Estimates for ideal, clean interfaces

Calculations on Fm-3m Ag(111) on P4/nmm BaHfN2(001) with ML-r²SCAN+rVV10 (remark: this method failed a lab check: work of separation) yield a W_sep of 0.85 J m-2.

Calculations on R-3c Ni3C(01-12) on Fd-3m TiW(111) [bcc (111)] with ML-r²SCAN+rVV10 yield a W_sep of 5.57 J m-2.

With ML-r²SCAN+rVV10, we obtain for fcc Rh(111) with a B2 TbMg(110) overlayer a W_sep of 4.27 J m-2.

Calculations on I4/mmm Pt2Si(101) on Fm-3m NdS(100) with ML-r²SCAN+rVV10 yield a W_sep of 1.99 J m-2.

Calculations on I4/mcm Pt3Ge(211) on Pm-3m Fe4N(111) with ML-r²SCAN+rVV10 yield a W_sep of 4.28 J m-2.

With ML-r²SCAN+rVV10, we obtain for α2-Ti3Al(10-10) with a hexagonal Ta2AlC(0001) overlayer a W_sep of 4.74 J m-2.

With ML-r²SCAN+rVV10, we obtain for cubic Mo3Si(100) with a fcc Pd(100) overlayer a W_sep of 4.47 J m-2.

With ML-r²SCAN+rVV10, we obtain for tetragonal InGaSb2(100) [zincblende (110)] with a cubic ScF3(110) overlayer a W_sep of 0.47 J m-2.

Calculations on fluorite-type HgF2(111) with a tetragonal Ti4O5(101) overlayer with ML-r²SCAN+rVV10 (remark: this method failed a lab check: work of separation) yield a W_sep of 4.83 J m-2.

Calculations on rhombohedral Zr3O(10-11) with an orthorhombic Nb2C(011) overlayer with ML-r²SCAN+rVV10 yield a W_sep of 3.45 J m-2.

With ML-r²SCAN+rVV10, we obtain for tetragonal YPO4(100) with a TiO2(100) (P42/mnm) overlayer a W_sep of 0.57 J m-2.

With ML-r²SCAN+rVV10, we obtain for Cmcm BaPd(010) on Fm-3m CsH(100) (remark: this method failed a lab check: work of separation) a W_sep of 0.6 J m-2.

With ML-r²SCAN+rVV10, we obtain for B2 TiTc(110) with a hexagonal Sr(10-10) overlayer a W_sep of 1.83 J m-2.

Calculations on bcc Cr(100) with a cubic Ca(111) overlayer with ML-r²SCAN+rVV10 yield a W_sep of 1.69 J m-2.

Calculations on tetragonal Cu2HgGeS4(001) with a marcasite-type NiSb2(010) overlayer with ML-r²SCAN+rVV10 (remark: this method failed a lab check: work of separation) yield a W_sep of 0.62 J m-2.

With ML-r²SCAN+rVV10, we obtain for P6/mmm VB2(10-11) on R-3m RbTmS2(0001) (remark: this method failed a lab check: work of separation) a W_sep of 0.39 J m-2.